According to ML-r2SCAN+rVV10, glassy ZrBaOx (Zr:Ba = 78:22) (remark: a learned potential made the glass) has an elastic modulus of 100 GPa.